Predictions of a model fitted to DFT for known or invented materials (not calculations)

Q: What does ML-r2SCAN+rVV10 give for VTe$_2$ (2L) (remark: this method failed a lab check)?
A: The energy per unit area required to separate the layers is 0.361 J m⁻².

Q: What does ML-r2SCAN+rVV10 give for Zr$_2$PS$_2$ (2L) (remark: this method failed a lab check)?
A: The energy per unit area required to separate the layers is 0.327 J m⁻².

Task: estimate the ML-r2SCAN+rVV10 result for Ir$_2$S$_2$O$_9$ (2L) (remark: this method failed a lab check).
Answer: energy per unit area required to separate the layers 0.351 J m⁻²

Q: What does ML-r2SCAN+rVV10 give for LaI$_2$ (2L) (remark: this method failed a lab check)?
A: The energy per unit area required to separate the layers is 0.211 J m⁻².

Task: estimate the ML-r2SCAN+rVV10 result for ScGaI (2L) (remark: this method failed a lab check).
Answer: energy per unit area required to separate the layers 0.254 J m⁻²

Q: What does ML-r2SCAN+rVV10 give for Zn$_2$Al$_2$Te$_5$ (2L) (remark: this method failed a lab check)?
A: The energy per unit area required to separate the layers is 0.265 J m⁻².

Q: What does ML-r2SCAN+rVV10 give for TcCl$_3$ (2L) (remark: this method failed a lab check)?
A: The energy per unit area required to separate the layers is 0.226 J m⁻².

Task: estimate the ML-r2SCAN+rVV10 result for CrAgGe$_2$Te$_6$ (2L) (remark: this method failed a lab check).
Answer: energy per unit area required to separate the layers 0.316 J m⁻²

Task: estimate the ML-r2SCAN+rVV10 result for Zn$_2$In$_2$Se$_5$ (2L) (remark: this method failed a lab check).
Answer: energy per unit area required to separate the layers 0.379 J m⁻²

Task: estimate the ML-r2SCAN+rVV10 result for CaB$_2$N$_2$H$_{10}$ (2L) (remark: this method failed a lab check).
Answer: energy per unit area required to separate the layers 0.277 J m⁻²

Task: estimate the ML-r2SCAN+rVV10 result for ZrTe (2L) (remark: this method failed a lab check).
Answer: energy per unit area required to separate the layers 0.493 J m⁻²

Q: What does ML-r2SCAN+rVV10 give for bilayer NbPdTe2 (remark: this method failed a lab check)?
A: The energy per unit area required to separate the layers is 0.403 J m⁻².

Q: What does ML-r2SCAN+rVV10 give for AlI$_3$ (2L) (remark: this method failed a lab check)?
A: The energy per unit area required to separate the layers is 0.166 J m⁻².

Q: What does ML-r2SCAN+rVV10 give for Nb$_2$PdS$_6$ (2L) (remark: this method failed a lab check)?
A: The energy per unit area required to separate the layers is 0.350 J m⁻².

Task: estimate the ML-r2SCAN+rVV10 result for LaAs$_3$ (2L) (remark: this method failed a lab check).
Answer: energy per unit area required to separate the layers 0.367 J m⁻²

Q: What does ML-r2SCAN+rVV10 give for ScSiV$_3$ (2L) (remark: this method failed a lab check)?
A: The energy per unit area required to separate the layers is 0.402 J m⁻².

Task: estimate the ML-r2SCAN+rVV10 result for LuSe (2L) (remark: this method failed a lab check).
Answer: energy per unit area required to separate the layers 0.404 J m⁻²

Task: estimate the ML-r2SCAN+rVV10 result for NaClO$_2$ (2L) (remark: this method failed a lab check).
Answer: energy per unit area required to separate the layers 0.288 J m⁻²

Q: What does ML-r2SCAN+rVV10 give for CoTe (2L) (remark: this method failed a lab check)?
A: The energy per unit area required to separate the layers is 0.368 J m⁻².

Q: What does ML-r2SCAN+rVV10 give for ThS$_3$ (2L) (remark: this method failed a lab check)?
A: The energy per unit area required to separate the layers is 0.279 J m⁻².

Q: What does ML-r2SCAN+rVV10 give for Th$_3$SiO$_6$ (2L) (remark: this method failed a lab check)?
A: The energy per unit area required to separate the layers is 0.379 J m⁻².

Task: estimate the ML-r2SCAN+rVV10 result for BL HfNBr (SG #59) (remark: this method failed a lab check).
Answer: energy per unit area required to separate the layers 0.254 J m⁻²

Task: estimate the ML-r2SCAN+rVV10 result for bilayer SnP2S6 (remark: this method failed a lab check).
Answer: energy per unit area required to separate the layers 0.245 J m⁻²

Q: What does ML-r2SCAN+rVV10 give for MgB$_2$S$_6$ (2L) (remark: this method failed a lab check)?
A: The energy per unit area required to separate the layers is 0.250 J m⁻².

Task: estimate the ML-r2SCAN+rVV10 result for ThSe$_3$ (2L) (remark: this method failed a lab check).
Answer: energy per unit area required to separate the layers 0.277 J m⁻²

Task: estimate the ML-r2SCAN+rVV10 result for CuGeTe$_3$ (2L) (remark: this method failed a lab check).
Answer: energy per unit area required to separate the layers 0.336 J m⁻²

Task: estimate the ML-r2SCAN+rVV10 result for bilayer ZrTe2 (remark: this method failed a lab check).
Answer: energy per unit area required to separate the layers 0.323 J m⁻²

Task: estimate the ML-r2SCAN+rVV10 result for BL InS (SG #194) (remark: this method failed a lab check).
Answer: energy per unit area required to separate the layers 0.244 J m⁻²

Q: What does ML-r2SCAN+rVV10 give for SrAl$_2$Se$_4$ (2L) (remark: this method failed a lab check)?
A: The energy per unit area required to separate the layers is 0.262 J m⁻².

Task: estimate the ML-r2SCAN+rVV10 result for NiC$_2$N$_2$Te$_2$ (2L) (remark: this method failed a lab check).
Answer: energy per unit area required to separate the layers 0.256 J m⁻²

Task: estimate the ML-r2SCAN+rVV10 result for bilayer ZrTe3 (remark: this method failed a lab check).
Answer: energy per unit area required to separate the layers 0.376 J m⁻²

Q: What does ML-r2SCAN+rVV10 give for ThTe$_3$ (2L) (remark: this method failed a lab check)?
A: The energy per unit area required to separate the layers is 0.294 J m⁻².